Learned estimates of DFT results for materials that may not exist

[ML-r²SCAN shifted to the HSE06 gap] C15H13F in R-3: optical anisotropy Δn in the long-wavelength limit = 0.18
[ML-r²SCAN shifted to the HSE06 gap] AsBaCdH in R-3m: optical anisotropy Δn in the long-wavelength limit = 0.21
[ML-r²SCAN shifted to the HSE06 gap + SOC] InLa2O6Y in P21/c: optical anisotropy Δn in the long-wavelength limit = 0.04
[ML-r²SCAN+rVV10 shifted to the HSE06 gap] Al2CsSe3 in P-3m1: optical anisotropy Δn in the long-wavelength limit = 0.09
[ML-r²SCAN shifted to the HSE06 gap] AgInO8Tc2 in P-3m1: optical anisotropy Δn in the long-wavelength limit = 0.03
[ML-r²SCAN shifted to the HSE06 gap] RbTlSbF5 in R-3: optical anisotropy Δn in the long-wavelength limit = 0.04
[ML-r²SCAN+rVV10 shifted to the HSE06 gap] AsAuS4 in C2/c: optical anisotropy Δn in the long-wavelength limit = 0.5
[ML-r²SCAN+rVV10 shifted to the HSE06 gap] AuRbTe in Pmma: optical anisotropy Δn in the long-wavelength limit = 0.8
[ML-r²SCAN+rVV10 shifted to the HSE06 gap] ordered CaHf0.75Ti0.25O3 in I4mm: optical anisotropy Δn in the long-wavelength limit = 0.018
[ML-r²SCAN+rVV10 shifted to the HSE06 gap] CaMgTeSe in C2/m: optical anisotropy Δn in the long-wavelength limit = 0.020
[ML-r²SCAN+rVV10 shifted to the HSE06 gap] Cl6LiOsTl in C2: optical anisotropy Δn in the long-wavelength limit = 0.10
[ML-r²SCAN+rVV10 shifted to the HSE06 gap] BaCl8PbSr2 in P2/m: optical anisotropy Δn in the long-wavelength limit = 0.016